Values estimated by a neural network for known or invented materials

When SrGa₂O₄ (C2) is calculated with ML-r2SCAN meta-GGA, the largest shear d is 16 pC/N. When Na₂LiFeF₆ (Fm3̄m) is calculated with ML-r2SCAN+U, the vibrational free energy (100 K) is 45 meV/atom. When BaScZn₂ (P4/mmm) is calculated with ML-r2SCAN meta-GGA, the permittivity at 633 nm (ε2) is 15. We ran ML-r2SCAN shifted to the HSE06 gap on K₃AgO₃ (P1̄) and found that its predicted onset above band gap is 0.10 eV. When Mg₂TaSc₃ (Pmm2) is calculated with ML-r2SCAN meta-GGA, the elastic constant (C44) is 41 GPa. We ran ML-r2SCAN+rVV10 on the body-centered tetragonal In(001)/pyrite-type CuS₂(100) interface and found that its contact potential is -1.3 eV. When BaMgPd₂O₆ (P3̄1m) (at 300 K) is calculated with ML-r2SCAN meta-GGA, the lattice thermal conductivity in 100 nm grains is 7 W/(m K). When Cd₈Cu₈Si₇Ag₈SnSe₃₂ (P1̄) is calculated with ML-r2SCAN+rVV10 shifted to the HSE06 gap, the efficiency of an ideal solar cell 0.5 μm thick by direct absorption is 29 %.